Learned estimates of DFT results:

La3Al2Co3Bi6Au in I-4m2 was studied in ML-DFT (r2SCAN), where its B/G equals 2.2.
Na₂Zn₅S₆ in No. 115 was studied in ML-r2SCAN+rVV10, where its B/G equals 2.4.
Within ML-DFT (r2SCAN), LaPtInGe in No. 63 is found to have a B/G of 2.5.
Within ML-DFT (r2SCAN), Ti₂PdCrCu₂In₂ in No. 115 is found to have a B/G of 2.8.
Within ML-DFT (r2SCAN), SrCrNiAs₂ in No. 119 is found to have a B/G of 2.0.
Sr₂Y₃Zn₄Al in No. 7 was studied in ML-DFT (r2SCAN), where its B/G equals 1.8.
Within ML-DFT (r2SCAN), Ho₃Sc₂TaN₆ in No. 12 is found to have a B/G of 1.3.
Within ML-r2SCAN+rVV10, Ta₃In₂Bi₂ in No. 166 is found to have a B/G of 2.8.
Be₂FeBiO₆ in No. 12 was studied in ML-r2SCAN+U, where its B/G equals 2.0.
CaCdSe₂ in No. 194 was studied in ML-r2SCAN+rVV10, where its B/G equals 2.3.
Within ML-r2SCAN+rVV10, C₂₂H₂₄Y₂O₁₆ in No. 2 is found to have a B/G of 2.5.
Sr₂GeSn in No. 11 was studied in ML-DFT (r2SCAN), where its B/G equals 1.4.
Within ML-r2SCAN+rVV10, Cu₂Ni₃S₄ in No. 166 is found to have a B/G of 3.1.
Within ML-DFT (r2SCAN), Y₃Cu₂Hf₄ in No. 12 is found to have a B/G of 2.1.
Within ML-DFT (r2SCAN), MgSc₂F₈ in No. 5 is found to have a B/G of 2.1.
V₅Zn₁₀Ni₂₇Pd₁₈ in No. 129 was studied in ML-DFT (r2SCAN), where its B/G equals 2.5.
Within ML-DFT (r2SCAN), La₂MoWN₃ in No. 8 is found to have a B/G of 1.9.
Within ML-r2SCAN+rVV10, RbFeP in P4/nmm is found to have a B/G of 1.5.
UNiSi in No. 62 was studied in ML-DFT (r2SCAN), where its B/G equals 1.9.
Ni₃TeO in No. 155 was studied in ML-r2SCAN+rVV10, where its B/G equals 2.8.
Within ML-DFT (r2SCAN), Y₄MgCo₂Ni in No. 166 is found to have a B/G of 1.9.
Within ML-DFT (r2SCAN), Y₃Au₄Ga₇ in No. 71 is found to have a B/G of 2.1.
Within ML-DFT (r2SCAN), CaLa₄PrZr₄ in No. 71 is found to have a B/G of 1.8.
Si₅H₄CuO₄ in No. 43 was studied in ML-r2SCAN+rVV10, where its B/G equals 1.9.